Machine-learning estimates, not calculations

ML-predicted HSE06 predicts that Sn on Al's site next to Zn on Al's site in corundum (Al2O3) has an association energy for Sn_Al(-1) + Zn_Al(-1) → Sn_Al–Zn_Al(-2) of -0.3 eV. ML-HSE06 gives the Cd_Si-O_i complex in α-quartz SiO2 a binding energy evaluated at the conduction band's bottom of -2.13 eV. surrogate r2SCAN gives the +2 state of vacancy-assisted As on C sites (with V_C) in 4H-SiC a migration barrier of 4.77 eV. ML-HSE06 predicts that N_i(+3) in polar orthorhombic HfO2 has a long-range migration barrier of 0.95 eV. surrogate HSE06 gives Cl migration by the interstitial mechanism in MgO (space group Fm-3m) (rock-salt, charge +1) an energy barrier for diffusion (excluding formation) of 2.11 eV. surrogate HSE06 predicts that carbon on the gallium site next to sodium replacing a gallium atom in ZB GaAs (remark: shallow levels aren't counted) has a ε(0/-1) − E_V of 0.2 eV. estimated r2SCAN gives interstitially diffusing S in charge state +2 in GaN (wurtzite) a rate-limiting migration barrier of 1.27 eV. ML-r2SCAN predicts that diffusing Cr interstitials carrying total charge +4 in SnO2 (rutile) has an activation energy for migration of 1.21 eV. estimated HSE06 gives interstitial Si atoms with charge 0 in InGaAs2 (space group P-4m2) (ordered zinc-blende) a hopping barrier for long-range diffusion of 0.63 eV. ML-predicted r2SCAN gives interstitial Cr [+2] in monoclinic ZrO2 an energy barrier for diffusion (excluding formation) of 2.72 eV. surrogate HSE06 gives the 1NN complex of the P_B substitutional defect with the Si_N substitutional defect in cubic BN an association energy for P_B(+2) + Si_N(-1) → P_B–Si_N(+1) of 2.74 eV. ML-predicted HSE06 predicts that the As-on-O substitution adjacent to Mg on the Zn sublattice in wurtzite ZnO (remark: shallow levels aren't counted) has an energy of the 0/-1 transition above the valence band top of 1.67 eV. ML-predicted HSE06 predicts that Mn occupying one Ge site and Be at an interstitial site side by side in rutile GeO2 has a E_B (neutral) of 2.6 eV. ML-predicted HSE06 hybrid DFT gives vanadium on a lattice site complexed with nitrogen on a lattice site in diamond cubic Si (space group Fd-3m) (remark: shallow levels aren't counted) a (0/-1) charge transition level above the VBM of 1.09 eV. ML-predicted HSE06 predicts that Li on In's site next to Si on In's site in bixbyite In2O3 (space group Ia-3) has a binding energy associated with Li_In(0) + Si_In(+1) → Li_In–Si_In(+1) of 1.01 eV. estimated HSE06 gives P_i [+1] in Ga2O3 (space group C2/m) (β-phase) a long-range migration barrier of 1.1 eV.